ML estimates for known or invented materials (not simulated directly)

[ML-DFT (r2SCAN)] Sc6Nb2C7 (C2/m): predicted E_gap = 0.00 eV